Machine-learning estimates for materials that may not exist (not simulated directly):

With ML-r2SCAN meta-GGA, we obtain for (Dy,W)Ox-inserted amorphous SiO2/HfO2 at a cation dose of 10.9×10¹⁴ cm⁻² (50% Dy, 50% W) (remark: a learned potential made the glass; this method failed a lab check; the HfO2 is largely crystalline) a threshold shift of -0.214 V. With ML-r2SCAN meta-GGA, we obtain for amorphous SiO2/HfO2 with an oxide layer of 75% B and 25% Al (remark: a learned potential made the glass; this method failed a lab check; the HfO2 is largely crystalline) a threshold shift of -0.107 V. With ML-r2SCAN meta-GGA, we obtain for the a-SiO2/a-HfO2 interface with B–Pm oxide interlayer (cation ratio 50:50) (remark: a learned potential made the glass; this method failed a lab check; the HfO2 is largely crystalline) a threshold shift of -0.371 V. Calculations on the a-SiO2/a-HfO2 interface with Tb–Ba oxide interlayer (cation ratio 75:25) with ML-r2SCAN meta-GGA (remark: a learned potential made the glass; this method failed a lab check; the HfO2 is largely crystalline) yield a threshold shift of -0.723 V.